- silicon boron strontium barium oxide glass (Si₀.₅₉B₀.₂₉Sr₀.₁Ba₀.₀₂O₁.₇₃₅): ML-r2SCAN meta-GGA (remark: a learned potential made the glass) static dielectric constant 5.04
- amorphous Si72Zr19B9 oxide: ML-r2SCAN meta-GGA (remark: a learned potential made the glass) static dielectric constant 5.42
- tellurium aluminum titanium oxide glass (Te₀.₆₁Al₀.₂₈Ti₀.₁₁O₁.₈₆): ML-r2SCAN meta-GGA (remark: a learned potential made the glass) static dielectric constant 15.6
- amorphous Zn88Al12 oxide: ML-r2SCAN meta-GGA (remark: a learned potential made the glass) static dielectric constant 11.5
- silicon aluminum phosphorus tantalum oxide glass (Si₀.₄₇Al₀.₂₄P₀.₁₈Ta₀.₁₁O₂.₀₂₅): ML-r2SCAN meta-GGA (remark: a learned potential made the glass) static dielectric constant 5.10
- Si₀.₃₈₅C₀.₂₈₁N₀.₃₃₃:H glass (4 at.% H, 2.191 g/cm3): ML-r2SCAN meta-GGA (remark: a learned potential made the glass) static dielectric constant 8.1
- germanium titanium aluminum oxide glass (Ge₀.₅₆Ti₀.₃₃Al₀.₁₁O₁.₉₄₅): ML-r2SCAN meta-GGA (remark: a learned potential made the glass) static dielectric constant 9.8
- amorphous Al73Zr19Na8 oxide: ML-r2SCAN meta-GGA (remark: a learned potential made the glass) static dielectric constant 11.0
- scandium lead oxide glass (Sc₀.₅₅Pb₀.₄₅O₁.₂₇₅): ML-r2SCAN meta-GGA (remark: a learned potential made the glass) static dielectric constant 21.1
- amorphous Al66B34 oxide: ML-r2SCAN meta-GGA (remark: a learned potential made the glass) static dielectric constant 6.79
- S-As-Sb glass (23 at.% As and 15 at.% Sb, balance S): ML-r2SCAN meta-GGA (remark: a learned potential made the glass) static dielectric constant 12.7
- La-H-C glass (22 at.% H and 4 at.% C, balance La, 2.279 g/cm3): ML-r2SCAN meta-GGA (remark: a learned potential made the glass) static dielectric constant 17.3